Estimated by a model fitted to DFT

Formula  Space group  Case  Theory  Remark  Result
α-aluminum(III) oxide  -  Mg_Al–Sn_Al pair  ML-estimated HSE06  -  pair binding energy for n-type limit, E_F = E_c (positive means attraction) -0.31 eV
zinc-blende cadmium(II) telluride  F-43m, cubic  Mn diffusing interstitially, neutral charge state  ML-predicted r2SCAN  -  migration barrier 0.47 eV
m-zirconium(IV) oxide  -  Ta_Zr–Naᵢ pair  ML-estimated HSE06  -  pair binding energy for neutral defects (positive means attraction) 0.33 eV
2H-WS2  P63/mmc  La on W's site next to Nb on W's site  estimated HSE06  shallow levels aren't counted  (0/-) charge transition level above the VBM 0.53 eV
HfZrO4  Pc  In on Hf's site next to Re on Hf's site, an ordered alloy  ML-HSE06  shallow levels aren't counted  (-/2-) charge transition level above the VBM 4.71 eV
cubic yttrium sesquioxide  Ia-3, cubic  Ga_Y–Hf_Y pair  ML-predicted HSE06  shallow levels aren't counted  (2+/+) charge transition level above the VBM 0.45 eV
molybdenite (moly disulfide)  P6₃/mmc, hexagonal  Cᵢ–Liᵢ pair  estimated HSE06  -  pair binding energy for (Cᵢ–Liᵢ)⁰ from Cᵢ⁻ + Liᵢ⁺ (positive means attraction) 0.95 eV
alpha-quartz germanium(IV) oxide  -  Zn_Ge–Zr_Ge pair  ML-HSE06  shallow levels aren't counted  (+/0) charge transition level above the VBM 0.68 eV